Estimated by a model fitted to DFT

Calculations on P on N's site next to W on Ga's site in wurtzite GaN (space group P63mc) with ML-estimated DFT-HSE06 yield a pair binding energy (n-type limit, E_F = E_c, energy released on pairing) of 0.56 eV.
With ML-estimated DFT-HSE06, we obtain for Sr_Ga-Zr_Ga in monoclinic gallium(III) oxide (remark: shallow levels aren't counted) a (0/+1) CTL above the VBM of 0.6 eV.
Calculations on Cᵢ-Hᵢ in C-type yttria with ML-predicted DFT-HSE06 yield a pair binding energy (neutral defects, energy released on pairing) of 2.8 eV.
Calculations on Crᵢ-Fᵢ in silicon (Si) with estimated DFT-HSE06 yield a pair binding energy ((Crᵢ–Fᵢ)[0] formed from Crᵢ[+1] + Fᵢ[−1], energy released on pairing) of 1.06 eV.